These calculated values have been blurred a little, so none is exact.

With the approximate DFT-r2SCAN functional, the relative solute energy in bulk Si0.5Ge0.5 (solute in bulk Si taken as zero) for Ga in place of Ge or Si at the interface of Si0.5Ge0.5 on Si(111) (1.95×10¹⁴ per cm²) (remark: the alloy is an ordered stand-in) works out to -0.3 eV.
For H in an interfacial interstitial site of the Ge-on-Si(001) heterostructure (1.69×10¹⁴ cm⁻²), we find the approximate DFT-HSE06 E(impurity in Ge) − E(impurity in Si) to be 0.12 eV.
The entry for Te_Ge or Te_Si at the interface between Si and the Si0.75Ge0.25(001) substrate (1.66×10¹⁴ cm⁻²) (remark: the alloy is an ordered stand-in) records the approximate DFT-r2SCAN dopant energy in bulk Si relative to bulk Si0.75Ge0.25 as about -0.01 eV.
Note that the approximate DFT-r2SCAN dopant energy in bulk In0.5Al0.5P relative to bulk In0.5Ga0.5P for Cl as an interstitial at the interface of In0.5Al0.5P on In0.5Ga0.5P(001) (1.55×10¹⁴ per cm²) is -0.1 eV.
Question: For interstitial Cu at the Al0.5Ga0.5As/GaAs(001) interface (1.56×10¹⁴ cm⁻²), what is the dopant energy in bulk Al0.5Ga0.5As relative to bulk GaAs in approximate DFT-r2SCAN? Answer: -0.33 eV.
